Estimates for ideal, clean interfaces

With estimated r2SCAN+rVV10, we obtain for BaF2(111) (Fm-3m) with a SmRh(111) (Pm-3m) overlayer (remark: this method failed a lab check: work of separation) an ideal work of separation (W_sep) of 0.96 J m⁻². Calculations on ScS(100) (Fm-3m) with a Pd2Si(11-21) (P-62m) overlayer with estimated r2SCAN+rVV10 yield an ideal work of separation (W_sep) of 1.65 J m⁻². With estimated r2SCAN+rVV10, we obtain for Cu(111) (Fm-3m) with a Zr2InN(0001) (P63/mmc) overlayer an ideal work of separation (W_sep) of 4 J m⁻². With estimated r2SCAN+rVV10, we obtain for Zr3AlN(001) (Cmcm) with a NiGe(101) (Pnma) overlayer an ideal work of separation (W_sep) of 3.28 J m⁻². Calculations on the interface between RuAl(110) and La2SiO5(100) (X1 oxyorthosilicate type) with estimated r2SCAN+rVV10 (remark: this method failed a lab check: a work of adhesion's change between two substrates) yield a separation work of 1.12 J m⁻². Calculations on Ni3Ge(110) (Pm-3m) with a CuAl(11-2) (C2/m) overlayer with estimated r2SCAN+rVV10 yield an ideal work of separation (W_sep) of 4.6 J m⁻². With estimated r2SCAN+rVV10, we obtain for Fm-3m LiCl(100) on F-43m InAs(110) an ideal work of separation (W_sep) of 0.23 J m⁻². Calculations on Ta6S(10-1) (C2/c) with an YMg(110) (Pm-3m) overlayer with estimated r2SCAN+rVV10 yield an ideal work of separation (W_sep) of 2.73 J m⁻². Calculations on BaSiN2(010) (Cmce) with a CuBSe2(101) (I-42d) overlayer with estimated r2SCAN+rVV10 yield an ideal work of separation (W_sep) of 0.57 J m⁻². With estimated r2SCAN+rVV10, we obtain for Rh2P(110) (Fm-3m) with a Hf5Te4(110) (I4/m) overlayer an ideal work of separation (W_sep) of 2.04 J m⁻². With estimated r2SCAN+rVV10, we obtain for Pnnm NiSb2(010) on P-3m1 CaZn2As2(10-11) (remark: this method failed a lab check: work of separation) an ideal work of separation (W_sep) of 0.55 J m⁻². With estimated r2SCAN+rVV10, we obtain for R-3m ScAlCO(01-12) on C2/m HgCdO2(11-1) an ideal work of separation (W_sep) of 1.74 J m⁻².